Estimates, from a fitted model

Columns: ML-estimated band gap [eV]; ML-estimated bulk modulus [gigapascals]; ML-estimated volume per atom [Å^3]
NaPS3, 2.8 17.2 23.3
K0.9Rb0.1EuPSe4, 2.0 20.5 29.6
Pb0.96Sr0.04Se, 0.28 51 28.9
Ga1.7Sb0.3Te0.3, 0.70 46.1 23.5
Ba0.453Sr1.359H2.618Br, 3.2 33.1 19.21
Pnma Li2CrSe4, 0.9 23.3 22.9
Pnma TlCdAs, 0.20 38.8 25.7
K4Li2S6Te, 2.2 19.5 26.9